Output of a DFT surrogate for possibly hypothetical materials (not simulated directly):

We ran ML-r2SCAN meta-GGA on Ni3Os on amorphous ZrO2 (remark: a learned potential made the glass) and found that its unrelaxed work of separation is 1.99 J/m².